Estimates for ideal, clean interfaces

trigonal Cs<sub>2</sub>PtC<sub>2</sub>(11-20) covered by orthorhombic NiSi(011); ML-predicted r2SCAN+rVV10 (remark: this method failed a lab check: work of separation); work of separation: 1.25 J/m²
rock-salt NdN(100) covered by monoclinic Cu<sub>2</sub>SnS<sub>3</sub>(010); ML-predicted r2SCAN+rVV10; work of separation: 1.36 J/m²
I41/amd Mo2N(100) on Cmcm NiB(110); ML-predicted r2SCAN+rVV10; work of separation: 3.38 J/m²
Im-3m Na(100) on P2/c ZnWO4(010); ML-predicted r2SCAN+rVV10 (remark: this method failed a lab check: work of separation); work of separation: 0.7 J/m²
hexagonal Hf<sub>5</sub>Al<sub>3</sub>N(10-10) covered by B2 PrMg(100); ML-predicted r2SCAN+rVV10; work of separation: 2.32 J/m²
sulvanite-type Cu<sub>3</sub>VSe<sub>4</sub>(110) covered by cubic Y<sub>2</sub>O<sub>3</sub>(110); ML-predicted r2SCAN+rVV10; work of separation: 0.98 J/m²
hexagonal ZrB<sub>2</sub>(10-11) covered by tetragonal SrGa<sub>4</sub>(112); ML-predicted r2SCAN+rVV10; work of separation: 2.08 J/m²
Cu₂ZnGeS₄(110) deposited on Sr₂GeSe₄(100); ML-predicted r2SCAN+rVV10; work of separation: 0.9 J/m²
orthorhombic SiS<sub>2</sub>(110) covered by cubic ThN(100); ML-predicted r2SCAN+rVV10 (remark: this method failed a lab check: work of separation); work of separation: 0.64 J/m²
tetragonal ZnSnAs<sub>2</sub>(110) covered by L12 Ni<sub>3</sub>Si(111); ML-predicted r2SCAN+rVV10 (remark: this method failed a lab check: work of separation); work of separation: 2 J/m²
tetragonal TlInSe<sub>2</sub>(100) covered by tetragonal Pr<sub>2</sub>O<sub>2</sub>Te(101); ML-predicted r2SCAN+rVV10; work of separation: 0.38 J/m²
cubic Ge(111) covered by orthorhombic VB(010); ML-predicted r2SCAN+rVV10 (remark: this method failed a lab check: work of separation); work of separation: 2.96 J/m²